{"formula": "orthorhombic Mo9Se11", "case": "Mo–Se antisite pair, charge: 0", "xc": "ML-r2SCAN", "energy to exchange two nearby atoms [eV]": 4.64}
{"formula": "WRh7FeZr2Mg", "sg": "P-6m2, no. 187", "case": "Zr–Fe antisite pair, charge: 0", "xc": "ML-r2SCAN", "energy to exchange two nearby atoms [eV]": 0.40}
{"formula": "BeSr2Ba2O5", "sg": "P-1, no. 2", "case": "Sr–Ba antisite pair, charge: 0", "xc": "ML-r2SCAN", "energy to exchange two nearby atoms [eV]": -0.09}
{"formula": "calcium zirconium trioxide (CaZrO3)", "sg": "Pnma, no. 62", "case": "Ca–Zr antisite pair, charge: 0", "xc": "ML-r2SCAN", "energy to exchange two nearby atoms [eV]": 1.93}
{"formula": "Rh2Ge11", "sg": "I-43m, no. 217", "case": "Rh–Ge antisite pair, charge: 0", "xc": "ML-r2SCAN", "energy to exchange two nearby atoms [eV]": 1.96}
{"formula": "TiNiNa2O4", "sg": "P2/m, no. 10", "case": "Na–Ti antisite pair, charge: 0", "xc": "ML-r2SCAN", "energy to exchange two nearby atoms [eV]": 1.52}
{"formula": "ScY2Si2", "sg": "Immm, no. 71", "case": "Y–Si antisite pair, charge: 0", "xc": "ML-r2SCAN", "energy to exchange two nearby atoms [eV]": 4.22}
{"formula": "Sr3Ag2Sb9", "sg": "Immm", "case": "Ag and Sb on each other's sites, charge: 0", "xc": "ML-r2SCAN", "energy to exchange two nearby atoms [eV]": 0.44}
{"formula": "Cr5MgSc4", "sg": "P4/mmm, no. 123", "case": "Mg–Sc antisite pair, charge: 0", "xc": "ML-r2SCAN", "energy to exchange two nearby atoms [eV]": 0.17}
{"formula": "Cr3Ti3Mg6Sb3N16", "sg": "P2/m, no. 10", "case": "Cr–Sb antisite pair, charge: 0", "xc": "ML-r2SCAN", "energy to exchange two nearby atoms [eV]": -0.10}
{"formula": "Cd3Mn4Mg", "sg": "P213, no. 198", "case": "Mn–Mg antisite pair, charge: 0", "xc": "ML-r2SCAN", "energy to exchange two nearby atoms [eV]": 0.11}
{"formula": "FeNaRb2O3", "sg": "Cmme, no. 67", "case": "Na–Fe antisite pair, charge: 0", "xc": "ML-r2SCAN+U", "energy to exchange two nearby atoms [eV]": 1.61}
{"formula": "Hf3AlC", "sg": "Cmcm", "case": "C and Al on each other's sites, charge: 0", "xc": "ML-r2SCAN", "energy to exchange two nearby atoms [eV]": 4.57}
{"formula": "GaZnCuRh", "sg": "F-43m, no. 216", "case": "Rh–Cu antisite pair, charge: 0", "xc": "ML-r2SCAN", "energy to exchange two nearby atoms [eV]": 0.20}
{"formula": "AlCr", "sg": "Pm-3m, no. 221", "case": "Al–Cr antisite pair, charge: 0", "xc": "ML-r2SCAN", "energy to exchange two nearby atoms [eV]": 0.73}
{"formula": "Au5MgU4", "sg": "Fmmm, no. 69", "case": "Mg–U antisite pair, charge: 0", "xc": "ML-r2SCAN", "energy to exchange two nearby atoms [eV]": 0.29}
{"formula": "ZnTeSeS4O18", "sg": "Pnma, no. 62", "case": "O–Se antisite pair, charge: 0", "xc": "ML-r2SCAN", "energy to exchange two nearby atoms [eV]": 5.04}
{"formula": "Ga2Al3B3O12", "sg": "P21/c", "case": "Ga and B on each other's sites, charge: 0", "xc": "ML-r2SCAN", "energy to exchange two nearby atoms [eV]": 2.51}
{"formula": "Al2SbAs", "sg": "I-42d, no. 122", "case": "As–Sb antisite pair, charge: 0", "xc": "ML-r2SCAN+rVV10", "energy to exchange two nearby atoms [eV]": 0.01}
{"formula": "SnAl2O2", "sg": "I4/mmm, no. 139", "case": "Al–Sn antisite pair, charge: 0", "xc": "ML-r2SCAN", "energy to exchange two nearby atoms [eV]": 3.72}
{"formula": "Al8Te9", "sg": "R-3m, no. 166", "case": "Al–Te antisite pair, charge: 0", "xc": "ML-r2SCAN+rVV10", "energy to exchange two nearby atoms [eV]": 2.47}
{"formula": "AuFe10Ga5V4Ba5", "sg": "Cmcm, no. 63", "case": "Ga–Au antisite pair, charge: 0", "xc": "ML-r2SCAN", "energy to exchange two nearby atoms [eV]": 0.12}
{"formula": "Ga3Al10O17", "sg": "Cm", "case": "O and Al on each other's sites, charge: 0", "xc": "ML-r2SCAN", "energy to exchange two nearby atoms [eV]": 7.55}
{"formula": "InSn5P", "sg": "P4/mmm, no. 123", "case": "In–Sn antisite pair, charge: 0", "xc": "ML-r2SCAN", "energy to exchange two nearby atoms [eV]": -0.05}